Surrogate-model predictions

Within surrogate r2SCAN+rVV10, Pd(001) on a KCl(001) substrate (remark: this method failed a lab check: a work of adhesion's change between two substrates) is found to have a work of separation (WoS) of 0.56 J m⁻².

Within surrogate r2SCAN+rVV10, tetragonal Nb3Si2(110) on a hexagonal WC(10-10) substrate is found to have a work of interfacial separation of 4.78 J m⁻².